Ca2AuZnN in P21/m
functional: ML-r2SCAN meta-GGA
hydrostatic bulk modulus: 60 GPa